Estimates from a network trained on simulations:

Formula  Functional  Remark  Work of separation W_sep [J/m²]
Cu(100) grown on Sr2Ge(001)  ML-r2SCAN+rVV10  this method failed a lab check  1.6
Xe(111) grown on Bi2Se3(0001)  ML-r2SCAN+rVV10  this method failed a lab check  0.2
Pm-3m KHgF3(100) on Pca21 ZrO2(110)  ML-r2SCAN+rVV10  this method failed a lab check  2.1
TaS2(0001) grown on PbS(110)  ML-r2SCAN+rVV10  this method failed a lab check  0.4
Pnma TiSi(110) on P-3c1 Mg4Nb2O9(0001)  ML-r2SCAN+rVV10  this method failed a lab check  1.3
K(111) grown on SrO(100)  ML-r2SCAN+rVV10  this method failed a lab check  0.2
Ag2F(01-11) grown on InSe(0001) [P63/mmc]  ML-r2SCAN+rVV10  this method failed a lab check  0.5
MoSi2(110) grown on La2TiO5(100), lattice match 2  ML-r2SCAN+rVV10  this method failed a lab check  1.3